## Na3MnH8 (P-1, #2)
ML-DFT-r2SCAN results
bulk modulus: 28.5 GPa

## Na21DyPb3Br30 (C2/m)
ML-DFT-r2SCAN results
mean lattice thermal conductivity with one isotope of each element at 300 K by the Boltzmann equation in r2SCAN: 0.56 W/(m K)

## Sn/ZnTe(110) interface
ML-DFT-r2SCAN results
interface energy: 0.45 J/m²

## Pt(001) on a Ti-terminated TiB2(0001) substrate
ML-r2SCAN+rVV10 results
remark: this method failed a lab check
work of separation: 6.40 J/m²